formula; space group; functional; E_form [eV per atom]
W4Cl3; No. 220; ML-DFT-r2SCAN; -0.17